Machine-learning estimates, not calculations

monoclinic HfO$_{2}$, $\mathrm{Al_{Hf}}$–$\mathrm{Li_{Hf}}$ | surrogate DFT-HSE06 (remark: shallow levels aren't counted) | (1−/0) thermodynamic transition level above the valence band edge 1.16 eV
3C-SiC in #216, $\mathrm{Zn_{C}}$–$\mathrm{Cl_{i}}$ | ML-estimated DFT-HSE06 (remark: shallow levels aren't counted) | (0/1+) thermodynamic transition level above the valence band edge 0.82 eV